Surrogate-model predictions

Formula & Functional & Remark & Work of separation [J/m2] \\
\hline
cubic Cu3Au(100)/orthorhombic GeSe(001) stack & ML-estimated r2SCAN+rVV10 & this method failed a lab check: work of separation & 1.63 \\
orthorhombic KO(010)/anti-K2NiF4-type Ca4P2O(001) stack & ML-estimated r2SCAN+rVV10 & - & 1.07 \\
tetragonal Cs2HgO2(001)/orthorhombic In4Te3(010) stack & ML-estimated r2SCAN+rVV10 & - & 0.34 \\
monoclinic SrNb2O6(010)/matlockite-type CaHBr(001) stack & ML-estimated r2SCAN+rVV10 & - & 0.4 \\
tetragonal InBi(001)/SiO2(001) (I-42d) stack & ML-estimated r2SCAN+rVV10 & this method failed a lab check: work of separation & 0.96 \\
P4/mcc TaTe4(100) on P21/m MoTe2(001) & ML-estimated r2SCAN+rVV10 & - & 0.32 \\
Al-terminated V2AlC(0001) covered by Sr(001) & ML-estimated r2SCAN+rVV10 & this method has passed no lab check, and failed one on pairs that react & 1.41 \\
P-62m TaN(10-11) on R-3 ZnSnF6(01-12) & ML-estimated r2SCAN+rVV10 & this method failed a lab check: work of separation & 1.45 \\
cubic TiN(100)/B1 LuN(100) stack & ML-estimated r2SCAN+rVV10 & this method failed a lab check: work of separation & 1.05 \\
orthorhombic GeS(001)/orthorhombic Sr3GeO(100) stack & ML-estimated r2SCAN+rVV10 & - & 1.18 \\
tetragonal Mn3Ga(001)/MgCu2-type NdPt2(110) stack & ML-estimated r2SCAN+rVV10 & - & 3.4 \\
Pnma HfSi(110) on Pna21 MgSiN2(010) & ML-estimated r2SCAN+rVV10 & this method failed a lab check: work of separation & 1.69 \\
FeSi-type PdGa(100)/tetragonal Zr2Si(001) stack & ML-estimated r2SCAN+rVV10 & - & 3.52 \\
tetragonal WB(001)/hexagonal Pr(0001) stack & ML-estimated r2SCAN+rVV10 & - & 3.25 \\
Cu3Au-type NbIr3(110)/cubic LaPb3(110) stack & ML-estimated r2SCAN+rVV10 & - & 3.16 \\
cubic PbSe(100)/cubic PbS(111) stack & ML-estimated r2SCAN+rVV10 & - & 0.29 \\